Crystal; Space group; Case; Method; Remark; Result
Ge2SnS4; #14; neutral sulfur vacancy (VS), under sulfur-rich conditions; ML-r2SCAN+rVV10; -; change in total magnetic moment 0.00 Bohr magnetons
Sr2ZnPd4Si3; #129; -; ML-r2SCAN; -; elastic stiffness constant C12 55 GPa
feldspar-type SrGa2Si2O8; -; -; ML-r2SCAN; -; elastic stiffness constant C44 30.7 GPa
Ca2Zn2Mo2SeO13; #14; -; ML-r2SCAN shifted to the HSE06 gap; -; birefringence Δn at long wavelengths 0.048
Li3AsO4; #36; -; ML-r2SCAN; -; sum of IR intensities 3689 km/mol
GaO2; Pnma; -; ML-r2SCAN+U; -; highest long-wavelength LO phonon frequency ω_LO 957 1/cm
AgSb2S; I4mm; -; ML-r2SCAN+rVV10; -; ε″ (interband, 0.5 eV) 26.1
Na3PdCo3O8; #166; -; ML-r2SCAN shifted to the HSE06 gap; -; refractive index n in the crystallographic c direction at λ = 589 nm 2.11
Ac2Pt2O7; #227; at T = 300 K; ML-r2SCAN; -; lattice thermal conductivity including grain-boundary scattering (100 nm grains) 4.9 W m⁻¹ K⁻¹
KNaBeF4; #173; -; ML-r2SCAN; -; effective d_33 along the optimum direction 3.4 pC/N
BeGe2Bi7; I4/mmm; -; ML-r2SCAN+rVV10; -; resistivity–mean free path product (ρλ) 17.2 ×10⁻¹⁶ Ω m²
K6ZnS4; P63mc; at 300 K; ML-r2SCAN+rVV10; -; upper cut-off frequency enclosing 50% of the integrated spectral thermal conductivity κ(ω) 34.0 1/cm
RbAuS2; #127; -; ML-r2SCAN+rVV10 shifted to the HSE06 gap; -; estimated absorption threshold measured from the band-gap energy 0.541 eV
Sr2PaN3; #71; -; ML-r2SCAN+SOC; -; spin-orbit-induced spin splitting in the valence band 0.00 meV
Zn2PbO4; #95; at T = 300 K; ML-r2SCAN+U; -; heat-capacity-weighted mean anharmonic linewidth relative to frequency (%) 2.64
Mg6Pt2Au; #225; -; ML-r2SCAN; -; N(E_F) 0.329 per eV per atom
Ca2Y4Ga4Cu2BiAu; #99; -; ML-r2SCAN; -; density of states at the Fermi energy 0.370 per eV per atom
rhombohedral Ti5Al2C3 (0001) contact on orthorhombic Sr3GeO (010); -; -; ML-r2SCAN+rVV10 with HSE06 band edges; this method failed a lab check; hole Schottky barrier -0.14 eV
Ni2AlNbO6; #225; -; ML-r2SCAN; -; estimated hydrostatic deformation potential of the lowest direct gap (dE/d ln V) -0.48 eV
BaMg2MoN4; #31; -; ML-r2SCAN+SOC; -; spin-orbit-induced spin splitting in the conduction band 0.3 meV
CaCl2F8; #97; -; ML-r2SCAN; -; m_e* (∥ ab) 1.90 mₑ
Ru(0001) on MoSi-ended Mo3Si(001) (A15 structure); -; -; ML-r2SCAN+rVV10; -; vertical distance across the interface 1.91 Å
La3Sc6TaNi2; Cm; -; ML-r2SCAN; -; bulk modulus 51 GPa
MnMoB4; #71; -; ML-r2SCAN; -; bulk modulus 254 GPa
ZnGa2Ni15Pt18; #65; -; ML-r2SCAN; -; largest intraband plasma frequency 4.98 eV
K6Zr2Si3O15; Cmc21; at 300 K; ML-r2SCAN; -; median lifetime of heat-carrying phonons 2.22 ps
K3RbF4; Amm2; -; ML-r2SCAN; -; estimated E_g^SOC 6.64 eV
K6TeS2; P31m; -; ML-r2SCAN+rVV10 shifted to the HSE06 gap; -; real refractive index (589 nm) 1.93
In3Fe2Cu; #123; -; ML-r2SCAN; -; E_coh per atom 3.21 eV per atom
SrZn2O3; #71; -; ML-PBE0, of the electrons alone, at long wavelengths; -; birefringence 0.032
ZnV2(AsO4)2(OH)2; P21/c; -; ML-HSE06; -; optical polarizability 21.3 Å³ per formula unit
LiGa2PN4; #31; -; ML-r2SCAN; -; atomic volume 10.23 Å3/atom